Os(0001) on a lithiophosphate-structured Li3PO4(010) substrate
functional: ML-r2SCAN+rVV10
remark: this method failed a lab check
ideal work of separation (W_sep): 0.76 J m-2

CuAu(101) on ZrO2(110) (polar orthorhombic hafnia structure)
functional: ML-r2SCAN+rVV10
remark: this method failed a lab check
ideal work of separation (W_sep): 1.18 J m-2

Bi(0001) on a TiO2-terminated cubic perovskite-structured SrTiO3(001) substrate
functional: ML-r2SCAN+rVV10
remark: this method failed a lab check
ideal work of separation (W_sep): 0.43 J m-2

Rh(111) on a niobium monoxide-structured NbO(110) substrate
functional: ML-r2SCAN+rVV10
remark: this method failed a lab check
ideal work of separation (W_sep): 3.95 J m-2

Ba(110) on an orthorhombic perovskite-structured YAlO3(100) substrate
functional: ML-r2SCAN+rVV10
remark: this method failed a lab check
ideal work of separation (W_sep): 1.07 J m-2

NiAl(110) on a ζ-Fe2N-structured W2C(111) substrate
functional: ML-r2SCAN+rVV10
remark: this method failed a lab check
ideal work of separation (W_sep): 3.06 J m-2

Ti(0001) on a fluorite-structured NiSi2(110) substrate
functional: ML-r2SCAN+rVV10
remark: this method failed a lab check
ideal work of separation (W_sep): 4.31 J m-2

Au(001) on SnO(001) (litharge structure)
functional: ML-r2SCAN+rVV10
remark: this method failed a lab check
ideal work of separation (W_sep): 1.24 J m-2

Ir(001) on a ζ-Fe2N-structured W2C(111) substrate
functional: ML-r2SCAN+rVV10
remark: this method failed a lab check
ideal work of separation (W_sep): 4.91 J m-2

Co(0001) on Li2O(111) (antifluorite structure)
functional: ML-r2SCAN+rVV10
remark: this method failed a lab check
ideal work of separation (W_sep): 0.66 J m-2

Pb(001) on SiO2(110) (rutile structure)
functional: ML-r2SCAN+rVV10
remark: this method failed a lab check
ideal work of separation (W_sep): 0.45 J m-2

Ag(001) on a rock salt-structured NbN(110) substrate
functional: ML-r2SCAN+rVV10
remark: this method failed a lab check
ideal work of separation (W_sep): 2.08 J m-2

Co(0001) on a monoclinic tungsten trioxide-structured WO3(010) substrate
functional: ML-r2SCAN+rVV10
remark: this method failed a lab check
ideal work of separation (W_sep): 0.96 J m-2

Ir(111) on a TiSi-terminated Mn5Si3-structured Ti5Si3(0001) substrate
functional: ML-r2SCAN+rVV10
remark: this method failed a lab check
ideal work of separation (W_sep): 5.00 J m-2

Tl(0001) on a rock salt-structured KCl(110) substrate
functional: ML-r2SCAN+rVV10
remark: this method failed a lab check
ideal work of separation (W_sep): 0.26 J m-2

Ti(0001) on Sr-ended SrMoO3(001) (cubic perovskite structure)
functional: ML-r2SCAN+rVV10
remark: this method failed a lab check
ideal work of separation (W_sep): 2.14 J m-2

Ir(111) on MoN(10−10) (δ-MoN structure)
functional: ML-r2SCAN+rVV10
remark: this method failed a lab check
ideal work of separation (W_sep): 3.26 J m-2

Ca(001) on a Ta-terminated TaN(0001) (ε-TaN type) substrate
functional: ML-r2SCAN+rVV10
remark: this method failed a lab check
ideal work of separation (W_sep): 2.50 J m-2

V(110) on a rock salt-structured NbC(001) substrate
functional: ML-r2SCAN+rVV10
remark: this method failed a lab check
ideal work of separation (W_sep): 4.06 J m-2

Au(001) on a X1 oxyorthosilicate-structured La2SiO5(100) substrate
functional: ML-r2SCAN+rVV10
remark: this method failed a lab check
ideal work of separation (W_sep): 0.84 J m-2

Ir(111) on GaPO4(01−12) (berlinite structure)
functional: ML-r2SCAN+rVV10
remark: this method failed a lab check
ideal work of separation (W_sep): 1.07 J m-2

Pt(001) on Y2SiO5(001) (X2 oxyorthosilicate structure)
functional: ML-r2SCAN+rVV10
remark: this method failed a lab check
ideal work of separation (W_sep): 1.24 J m-2

Rh(001) on ZnAl2O4(001) (spinel structure)
functional: ML-r2SCAN+rVV10
remark: this method failed a lab check
ideal work of separation (W_sep): 1.34 J m-2

Re(0001) on Mg-ended KMgF3(001) (cubic perovskite structure)
functional: ML-r2SCAN+rVV10
remark: this method failed a lab check
ideal work of separation (W_sep): 0.55 J m-2